Calculated results with some random noise added

approximate HSE06 gives a single Nb atom replacing Hf and an empty O lattice site side by side in monoclinic HfO2 a fixed-charge binding energy for Nb_Hf(-1) + v_O(-2) → Nb_Hf–v_O(-3) of 0 eV.
approximate HSE06 gives F on O's site in theta-Al2O3 (space group C2/m) a transition level for +1/-1 relative to the VBM of 6.26 eV.
approximate HSE06 gives Al on Zr's site next to W on Hf's site in HfZrO4 (space group Pc) (an ordered alloy) a (-2/-3) level measured from the valence band maximum of 4.9 eV.